{"compound": "TaO", "space_group": "Pm-3m", "system": "(100) surface", "method": "ML-r²SCAN", "ΔE_H* (r2SCAN) [eV]": -0.8}
{"compound": "ScAg7(1 1 0) surface", "space_group": "Fm-3m, cubic", "method": "ML-r²SCAN", "vacuum work function [eV]": 4.2}
{"compound": "Y4Te5S(0 0 1) surface", "space_group": "C2/m, monoclinic", "method": "ML-r2SCAN+rVV10", "vacuum work function [eV]": 5.5}
{"compound": "Sr11Lu24HgO48", "space_group": "Imm2, orthorhombic", "method": "an ML model of an optimally tuned hybrid with spin-orbit coupling", "estimated band gap Eg [eV]": 4.4}
{"compound": "SiGe(110)–ZrNi2Ga interface", "method": "ML-r2SCAN with HSE06 band edges", "remark": "this method failed a lab check", "electron barrier height [eV]": 0.6}
{"compound": "Ba2Bi2Se5(1 0 0) surface", "space_group": "Amm2, orthorhombic", "system": "from the bulk band edges", "method": "ML-HSE06", "ionization potential [eV]": 5.0}
{"compound": "Er2Be2SiO7", "space_group": "C2, monoclinic", "method": "ML-r²SCAN", "formation energy per atom [eV per atom]": -3.4}
{"compound": "non-crystalline GaSnOx (Ga:Sn = 72:28)", "method": "ML-r²SCAN", "remark": "a learned potential made the glass", "total dielectric constant (electronic + ionic)": 13}
{"compound": "Fm-3m Co(110) on P-3m1 Hf2N2S(01-11)", "method": "ML-r2SCAN+rVV10 with HSE06 band edges", "remark": "this method failed a lab check", "electron barrier height [eV]": 0.4}
{"compound": "Li(110) on top of Al2O3(100) (β-gallia structure)", "method": "ML-r2SCAN+rVV10", "remark": "this method failed a lab check", "work of separation (WoS) [J/m2]": 0.5}
{"compound": "AgBiS2 (silver bismuth disulfide)", "space_group": "R-3m, rhombohedral", "system": "interstitial H atom (H_i)", "method": "ML-HSE06", "remark": "further charges may be stable", "charge-state transition level (+/0) referenced to the VBM [eV]": 1.1}
{"compound": "Nb2Ge", "space_group": "I4/mcm, tetragonal", "method": "ML-r²SCAN", "bulk modulus [GPa]": 191}
{"compound": "MgSe5O8", "space_group": "I-4, tetragonal", "method": "ML-r2SCAN+rVV10", "formation energy per atom [eV per atom]": -1.0}
{"compound": "Sr3LiAsS4", "space_group": "P-1, triclinic", "method": "ML-HSE06", "estimated band gap Eg [eV]": 2.1}
{"compound": "EuAs2O6", "space_group": "C2/m", "method": "ML-r²SCAN", "bare plasma frequency ωpl [eV]": 0.6}
{"compound": "CuInS2", "space_group": "Pnma", "system": "Cu and In on each other's sites, charge: 0", "method": "ML-r2SCAN+rVV10", "close anti-site pair energy [eV]": 1.1}